ML-PBEsol predicts that Si₈Ir [I4/mmm, #139] has a resistivity ρ at 300 K of 29.5 μΩ·cm.